Output of a DFT surrogate for materials that may not exist (not simulated directly)

Crystal & Symmetry & System & Theory & Result \\
\hline
CdAu2SiS4 & I-42d & (102) surface & an ML model of the study of adsorption in HSE06+D4 (starting from r2SCAN+rVV10's structures) & CO adsorption energy (HSE06+D4) -0.6 eV \\
Tl2DyCl5 & Pnma & - & ML-r2SCAN+rVV10 & shear modulus G 12 GPa \\